Rough figures, taken from calculations and perturbed at random

Calculations on O at a C site paired with a missing C atom in 3C-SiC (space group F-43m) with approximate HSE06 yield an energy gain upon O_C(+1) + v_C(0) → O_C–v_C(+1) of 1.63 eV. Calculations on a germanium atom occupying a gallium site paired with a gallium vacancy in β-Ga2O3 (space group C2/m) with approximate HSE06 (remark: v_Ga can rearrange into a lower defect) yield a fixed-charge binding energy (q = -2) of 1.58 eV. Calculations on the Na_Sr substitutional defect and substitutional La on the Sr site side by side in tetragonal SrTiO3 with approximate HSE06 (remark: sensitive to the host's soft mode; the perfect host can distort, which the reference lacks) yield a binding energy (positive if they attract) (between neutral defects) of 2.83 eV. With approximate HSE06, we obtain for the Ba_Hf substitutional defect directly beside the Zr_Hf substitutional defect in monoclinic HfO2 (remark: the host may rearrange around Ba_Hf–Zr_Hf(+1); a lower state of Ba_Hf–Zr_Hf(+1) may be missing; the host may rearrange around Ba_Hf(+1); a lower state of Ba_Hf(+1) may be missing) a pair binding energy at total charge +1 of -0.37 eV. With approximate r2SCAN, we obtain for vacancy-mediated Se_As (V_As partner) carrying total charge +2 in zinc-blende AlAs (remark: The guest and the vacancy have formal charges of one sign, so they may repel, and be kept together only by the definition) a migration barrier (in all three dimensions) of 2.17 eV. Calculations on carbon replacing an oxygen atom next to a hydrogen interstitial in α-Al2O3 (space group R-3c) with approximate HSE06 yield a ε(+1/0) measured down from the conduction band edge of 5.3 eV. With approximate r2SCAN, we obtain for the F interstitial with charge -1 in rock-salt MgO an activation energy for migration (in all three dimensions) of 0.42 eV. With approximate r2SCAN, we obtain for the +2 state of Ca atom at an interstitial site in zinc-blende InP a migration enthalpy (in all three dimensions) of 1.61 eV. With approximate HSE06, we obtain for a vacant O site and the Mg_Hf substitutional defect side by side in Hf0.5Zr0.5O2 in hafnia's polar orthorhombic form, with Hf and Zr in alternate (001) planes a location of ε(-1/-2) above the valence band edge of 4.31 eV. With approximate HSE06, we obtain for Ga in place of one Al atom paired with substitutional Ga on the Al sublattice in wurtzite AlN a binding energy, neutral complex from neutral partners of -0.06 eV. With approximate r2SCAN, we obtain for Ga_W with a neighbouring V_W in bcc W an activation energy for migration (in all three dimensions) of 2.31 eV. With approximate HSE06, we obtain for a nearest-neighbor pair of an extra, interstitial lithium atom and a copper atom occupying a zinc site in wurtzite ZnO (space group P63mc) a pair binding energy (Cu_Zn(0) + Li_i(+1) → Cu_Zn–Li_i(+1)) of -0.19 eV. Calculations on the Al_Ge-N_Ge complex in germanium with approximate HSE06 yield a binding energy in the neutral charge state of 1.51 eV. Calculations on Ti_i [+2] in Si2N2O (orthorhombic, unpaired electrons: 2) with approximate r2SCAN yield a migration barrier (along [0 0 1]) of 0.76 eV. With approximate HSE06, we obtain for the first-neighbour pair formed by In on the Ga sublattice and the O-on-N substitution in wurtzite GaN a binding energy (attraction positive) for In_Ga(0) + O_N(+1) → In_Ga–O_N(+1) of -0.26 eV. With approximate HSE06, we obtain for the Cl_Te-Cl_Te pair in zinc-blende ZnTe (remark: the host may rearrange around Cl_Te–Cl_Te(0); the host may rearrange around Cl_Te(-1)) an energy gain upon Cl_Te(-1) + Cl_Te(+1) → Cl_Te–Cl_Te(0) of 0.51 eV.